bilayer Cu2Se5 was studied in ML-r²SCAN+rVV10 (remark: this method failed a lab check), where its interlayer separation energy equals 0.411 J/m^2.
Within ML-r²SCAN+rVV10, bilayer MnP2 (remark: this method failed a lab check) is found to have an interlayer separation energy of 0.466 J/m^2.
Within ML-r²SCAN+rVV10, bilayer MnAs2F12 (remark: this method failed a lab check) is found to have an interlayer separation energy of 0.243 J/m^2.
Within ML-r²SCAN+rVV10, bilayer TaFeTe2 (remark: this method failed a lab check) is found to have an interlayer separation energy of 0.361 J/m^2.
bilayer Nb3PtTe6 was studied in ML-r²SCAN+rVV10 (remark: this method failed a lab check), where its interlayer separation energy equals 0.399 J/m^2.
Within ML-r²SCAN+rVV10, bilayer SeO2 (remark: this method failed a lab check) is found to have an interlayer separation energy of 0.340 J/m^2.
Within ML-r²SCAN+rVV10, bilayer FePO3F (remark: this method failed a lab check) is found to have an interlayer separation energy of 0.331 J/m^2.
Within ML-r²SCAN+rVV10, bilayer V2AgS4 (remark: this method failed a lab check) is found to have an interlayer separation energy of 0.438 J/m^2.
Within ML-r²SCAN+rVV10, bilayer PbF4 (remark: this method failed a lab check) is found to have an interlayer separation energy of 0.437 J/m^2.
Within ML-r²SCAN+rVV10, bilayer ZrCl2 (remark: this method failed a lab check) is found to have an interlayer separation energy of 0.251 J/m^2.
Within ML-r²SCAN+rVV10, bilayer NbTe2Br2 (remark: this method failed a lab check) is found to have an interlayer separation energy of 0.239 J/m^2.
Within ML-r²SCAN+rVV10, bilayer Ti5P2Te4 (remark: this method failed a lab check) is found to have an interlayer separation energy of 0.379 J/m^2.
bilayer MoSiI was studied in ML-r²SCAN+rVV10 (remark: this method failed a lab check), where its interlayer separation energy equals 0.321 J/m^2.
Within ML-r²SCAN+rVV10, bilayer MoNCl3 (remark: this method failed a lab check) is found to have an interlayer separation energy of 0.161 J/m^2.
Within ML-r²SCAN+rVV10, bilayer Ti2PS2 (remark: this method failed a lab check) is found to have an interlayer separation energy of 0.371 J/m^2.
bilayer Na2Hf(OH)6 was studied in ML-r²SCAN+rVV10 (remark: this method failed a lab check), where its interlayer separation energy equals 0.456 J/m^2.
Within ML-r²SCAN+rVV10, 2L-Mg3Ge2O5(OH)4 (SG 185) (remark: this method failed a lab check) is found to have an interlayer separation energy of 0.348 J/m^2.
Within ML-r²SCAN+rVV10, bilayer Pb2Bi2S5 (remark: this method failed a lab check) is found to have an interlayer separation energy of 0.286 J/m^2.
bilayer Nb3SCl7 was studied in ML-r²SCAN+rVV10 (remark: this method failed a lab check), where its interlayer separation energy equals 0.240 J/m^2.
bilayer SbMnTe3 was studied in ML-r²SCAN+rVV10 (remark: this method failed a lab check), where its interlayer separation energy equals 0.364 J/m^2.
Within ML-r²SCAN+rVV10, bilayer YTe2Se (remark: this method failed a lab check) is found to have an interlayer separation energy of 0.387 J/m^2.
Within ML-r²SCAN+rVV10, bilayer Zr5As2Te4 (remark: this method failed a lab check) is found to have an interlayer separation energy of 0.382 J/m^2.
Within ML-r²SCAN+rVV10, bilayer ZnCo2S4 (group 186) (remark: this method failed a lab check) is found to have an interlayer separation energy of 0.459 J/m^2.
bilayer Sn5Te2I6 was studied in ML-r²SCAN+rVV10 (remark: this method failed a lab check), where its interlayer separation energy equals 0.229 J/m^2.
bilayer MoMgTeO6 was studied in ML-r²SCAN+rVV10 (remark: this method failed a lab check), where its interlayer separation energy equals 0.513 J/m^2.
Within ML-r²SCAN+rVV10, bilayer HfTeS (remark: this method failed a lab check) is found to have an interlayer separation energy of 0.278 J/m^2.
bilayer PdCl2 was studied in ML-r²SCAN+rVV10 (remark: this method failed a lab check), where its interlayer separation energy equals 0.258 J/m^2.
Within ML-r²SCAN+rVV10, bilayer DySBr (remark: this method failed a lab check) is found to have an interlayer separation energy of 0.216 J/m^2.
Within ML-r²SCAN+rVV10, bilayer Pt2TlSe3 (remark: this method failed a lab check) is found to have an interlayer separation energy of 0.478 J/m^2.
Within ML-r²SCAN+rVV10, bilayer VNi2Se3 (remark: this method failed a lab check) is found to have an interlayer separation energy of 0.355 J/m^2.
bilayer AcCl2Se was studied in ML-r²SCAN+rVV10 (remark: this method failed a lab check), where its interlayer separation energy equals 0.284 J/m^2.
Within ML-r²SCAN+rVV10, bilayer TaFe2Te2 (remark: this method failed a lab check) is found to have an interlayer separation energy of 0.370 J/m^2.